ML estimates for real and hypothetical materials:

| Compound | Symmetry | Functional | Result |
|---|---|---|---|
| Li2ZnCuF7 | Amm2, no. 38 | ML-r2SCAN+U | widest gap in the phonon density of states 6 cm⁻¹ |
| SrCu(ThO3)2 | C2/c, no. 15 | ML-r2SCAN | estimated band gap volume deformation potential 0.88 eV |
| CsRbB4F14 | Pba2, no. 32 | ML-r2SCAN shifted to the HSE06 gap | static electronic birefringence 0.0020 |
| SrPdPtP | Imm2, no. 44 | ML-r2SCAN | 450 nm reflectance 41.5 % |